Estimates for ideal, clean interfaces

ML-r²SCAN+rVV10 gives a HfTe2(0001) (P-3m1)/Ti4O5(101) (I4/m) junction an ideal work of separation of 1.53 J/m^2. ML-r²SCAN+rVV10 predicts that a WSi2(001) (I4/mmm)/TaMoN(001) (P4/nmm) junction has an ideal work of separation of 2.91 J/m^2. ML-r²SCAN+rVV10 predicts that a MgAs4(101) (P4_12_12)/KCuO2(010) (Cmcm) junction has an ideal work of separation of 0.76 J/m^2. ML-r²SCAN+rVV10 gives the Cu(001)–RuO2(110) interface (remark: this method has passed no lab check, and failed one on pairs that react) an ideal work of separation of 2.05 J/m^2. ML-r²SCAN+rVV10 predicts that Pm-3m FeNi3(111) on Cmcm Hf3AlN(010) has an ideal work of separation of 4.47 J/m^2. ML-r²SCAN+rVV10 predicts that a PtSb(10-10) (P6_3/mmc)/SrTiO3(100) (Pm-3m) junction (remark: this method failed a lab check: work of separation) has an ideal work of separation of 0.52 J/m^2. ML-r²SCAN+rVV10 gives a MoO2(010) (P2_1/c)/TiO(001) (C2/m) junction an ideal work of separation of 2.31 J/m^2. ML-r²SCAN+rVV10 gives a CuAu3(110) (Pm-3m)/AlInAs2(112) (P-4m2) [zincblende (110)] junction (remark: this method failed a lab check: work of separation) an ideal work of separation of 1.74 J/m^2. ML-r²SCAN+rVV10 gives P4/nmm LaCuOS(001) on P63/mmc SrCuAs(10-10) an ideal work of separation of 1.38 J/m^2. ML-r²SCAN+rVV10 predicts that a Cu3Al(021) (Pmmn)/WC(11-20) (P-6m2) junction has an ideal work of separation of 3.37 J/m^2. ML-r²SCAN+rVV10 predicts that Pt(111) on Al-ended V2AlC(0001) (211 MAX structure) (remark: this method has passed no lab check, and failed one on pairs that react) has an ideal work of separation of 5.12 J/m^2. ML-r²SCAN+rVV10 gives a Ta2C(01-11) (P-3m1)/Nb3Si2(111) (P4/mbm) junction an ideal work of separation of 4.28 J/m^2. ML-r²SCAN+rVV10 predicts that a NdCd(110) (Pm-3m)/BaGeF6(11-20) (R-3m) junction (remark: this method failed a lab check: work of separation) has an ideal work of separation of 0.84 J/m^2. ML-r²SCAN+rVV10 gives F-43m AlAs(110) on Pnma NdScO3(100) an ideal work of separation of 1.95 J/m^2. ML-r²SCAN+rVV10 predicts that the Pb(111)–ε-TaN-type TaN(10−11) interface (remark: this method has passed no lab check, and failed one on pairs that react) has an ideal work of separation of 1.48 J/m^2. ML-r²SCAN+rVV10 predicts that an Ag(110) (Fm-3m)/CuAl2(211) (I4/mcm) junction has an ideal work of separation of 2.19 J/m^2.